Machine-learning estimates, not calculations

- Ag2GeS3 (100)/BaGeF6 (11-20) interface: ML-estimated r2SCAN+rVV10 work of separation 0.21 J/m²
- RbSmSe2 (0001)/BeO (10-10) interface: ML-estimated r2SCAN+rVV10 work of separation 0.26 J/m²